Machine-learning estimates, not calculations

At the estimated HSE level, a carbon interstitial defect paired with gallium-site magnesium in gallium nitride (GaN) (remark: shallow levels aren't counted) shows a transition level above valence band (0/-1) of 2.41 eV.

According to surrogate HSE, As on Si's site next to Ga on O's site in alpha-quartz SiO2 [P3221] (remark: shallow levels aren't counted) has a transition level above valence band (+4/+3) of 0.45 eV.

At the ML-HSE level, silicon-site vanadium paired with silicon-site gallium in 4H-silicon carbide [P6₃mc] (remark: shallow levels aren't counted) shows a transition level above valence band (0/-1) of 1.57 eV.

At the surrogate HSE level, an iron interstitial defect paired with gallium-site lithium in beta-gallium(III) oxide [C2/m] (remark: shallow levels aren't counted) shows a transition level above valence band (+2/+1) of 0.72 eV.

At the ML-HSE level, gallium-site tantalum paired with an indium-on-gallium antisite in CuAu-I ordered In₀.₅Ga₀.₅As (ordered alloy phase) (remark: shallow levels aren't counted) shows a transition level above valence band (+2/+1) of 0.36 eV.

At the ML-predicted HSE level, a cobalt interstitial defect paired with oxygen-site sulfur in orthorhombic hafnia (HfO₂) [Pca2₁] (remark: shallow levels aren't counted) shows a transition level above valence band (-1/-2) of 5.74 eV.

According to estimated HSE, a missing lanthanum atom paired with aluminum-site potassium in rhombohedral LAO [R-3c] (remark: shallow levels aren't counted) has a transition level above valence band (-4/-5) of 2.42 eV.

According to estimated HSE, Ga on Ge's site next to interstitial Na in alpha-quartz GeO2 [P3121] (remark: shallow levels aren't counted) has a transition level above valence band (+1/0) of 0.66 eV.